Estimated by a model fitted to DFT

* fluorite-type PtIn$_2$ (111) with a hexagonal PtSn (10$\bar{1}$1) overlayer: ML-r2SCAN+rVV10 interface separation energy 2.08 J m-2
* trigonal SnSe$_2$ (0001) with a rhombohedral RbLaO$_2$ (0001) overlayer: ML-r2SCAN+rVV10 interface separation energy 0.37 J m-2
* orthorhombic CoAsS (010) with a cubic ZrRu (111) overlayer: ML-r2SCAN+rVV10 (remark: this method failed a lab check: work of separation) interface separation energy 2.84 J m-2
* orthorhombic TiSi (001) with a trigonal PtSe$_2$ (0001) overlayer: ML-r2SCAN+rVV10 interface separation energy 1.13 J m-2
* Au (111)/OsB$_2$ (210) (ruthenium diboride structure): ML-r2SCAN+rVV10 (remark: this method has passed no lab check, and failed one on pairs that react) work of interfacial separation per unit area 2.36 J m-2
* C2/c BiVO4(010) on P63mc AlN(10-10): ML-r2SCAN+rVV10 interface separation energy 2.1 J m-2
* Fm-3m Au(111) on Pm-3n Nb3Au(110): ML-r2SCAN+rVV10 interface separation energy 3.9 J m-2
* Fm-3m LaSb(100) on Cmmm Ta5B6(010): ML-r2SCAN+rVV10 interface separation energy 2.3 J m-2